CaMgO2 (Pnma) was studied in ML-DD-RSH-CAM with spin-orbit coupling, where its estimated band gap equals 7.2 eV.
Within ML-r²SCAN, the (001) surface of Hf2NbN3 (I4/mmm) is found to have a surface formation energy of 1.4 J/m².
Within ML-GGA-PBEsol, LaNi2Cu (R-3m) is found to have a bulk elastic modulus of 109 GPa.
ZnGa7SbTeS8 (Cmc21) (at 300 K) was studied in ML-r2SCAN+rVV10, where its κ_L (isotopically pure) equals 8 W m-1 K-1.
tetragonal Nb4Co5As5 (#82) was studied in ML-r2SCAN+rVV10, where its shear modulus equals 91 GPa.
Within ML-HSE, the (010) facet of orthorhombic La3GaTe6 (#36) (from the bulk band edges) is found to have a VBM depth below vacuum of 5.7 eV.
Within ML-r²SCAN, cubic Al8V21As3O4 (#225) is found to have an average linear thermal expansivity at room temperature of 9 10⁻⁶/K.
rhombohedral ScHfRhCu (#160) was studied in ML-r²SCAN, where its formation enthalpy equals -0.6 eV atom⁻¹.
amorphous Te0.43Sb0.41Ge0.16 was studied in ML-r2SCAN+rVV10 (remark: a learned potential made the glass), where its mass density (ρ) equals 5.8 g/cc.
Within ML-r2SCAN+rVV10 with HSE06 band edges, I41md NbAs(001) on F-43m GaN(110) (remark: this method failed a lab check) is found to have a Schottky barrier height for electrons of 0.9 eV.
amorphous As51Si12Se37 was studied in ML-HSE (remark: a learned potential made the glass), where its estimated band gap excluding tail states equals 2.1 eV.
Within ML-HSE, Ba7RaCu8Se4O8 (P2) is found to have an ε_inf of 4.9.